1. CuTi3(CaO3)4 (C2): ML-r2SCAN+U and HSE06 strongest infrared line 274 cm-1
2. triclinic Cu1 Ni4 O24 P6 (P-1): ML-r²SCAN zero point energy 89 meV/atom
3. monoclinic Cu8 Fe2 Ir3 Mo5 Pd7 (Pm): ML-r²SCAN states at Fermi level 0.48 per eV per atom
4. monoclinic C2H6NiO6 (P21/c): ML-r²SCAN Curie Weiss temperature -21 K